Surrogate-model predictions

## HfO2 (Pca21), complex of interstitial Hf and substitutional Cd on the Hf site (Hf(i)–Cd(Hf))
estimated HSE06 results
remark: shallow levels aren't counted
(3+/2+) defect level above the top of the valence band: 0.24 eV

## HfO4Zr (Pc), complex of substitutional Y on the Zr site and substitutional B on the Zr site (Y(Zr)–B(Zr)), an ordered alloy
ML-estimated HSE06 results
remark: shallow levels aren't counted
(2-/4-) defect level above the top of the valence band: 5.5 eV

## BN (F-43m), C on N's site next to interstitial K
ML-estimated HSE06 results
remark: shallow levels aren't counted
(+/0) defect level above the top of the valence band: 0.39 eV

## sapphire (Al2O3), complex of substitutional Ta on the Al site and substitutional Ga on the Al site (Ta(Al)–Ga(Al))
ML-HSE06 results
remark: shallow levels aren't counted
(+/0) defect level above the top of the valence band: 5.77 eV

## wurtzite AlN (P63mc), vacancy of N next to interstitial Fe
surrogate HSE06 results
remark: shallow levels aren't counted
(-/2-) defect level above the top of the valence band: 5.41 eV

## zincblende GeSi, complex of substitutional P on the Si site and substitutional O on the Si site (P(Si)–O(Si)), an ordered alloy
ML-predicted HSE06 results
remark: shallow levels aren't counted
(+/-) defect level above the top of the valence band: 0.74 eV

## cubic In2O3, complex of substitutional Y on the In site and substitutional N on the O site (Y(In)–N(O))
ML-predicted HSE06 results
remark: shallow levels aren't counted
(3+/2+) defect level above the top of the valence band: 1.17 eV

## monoclinic O2Zr, complex of substitutional P on the Zr site and substitutional C on the O site (P(Zr)–C(O))
estimated HSE06 results
remark: shallow levels aren't counted
(3+/-) defect level above the top of the valence band: 3.08 eV

## diamond cubic Si, complex of Co in an interstitial position and substitutional Te (Co(i)–Te(Si))
estimated HSE06 results
remark: shallow levels aren't counted
(+/0) defect level above the top of the valence band: 1.1 eV

## zincblende InP (F-43m), complex of Ni in an interstitial position and substitutional I on the P site (Ni(i)–I(P))
ML-HSE06 results
remark: shallow levels aren't counted
(2+/0) defect level above the top of the valence band: 1.18 eV

## alpha-quartz SiO2 (P3221), Mg on Si's site next to Sb on Si's site
estimated HSE06 results
remark: shallow levels aren't counted
(2+/+) defect level above the top of the valence band: 0.21 eV

## wurtzite GaN, complex of substitutional Te on the N site and substitutional C on the N site (Te(N)–C(N))
ML-estimated HSE06 results
remark: shallow levels aren't counted
(2+/+) defect level above the top of the valence band: 0.68 eV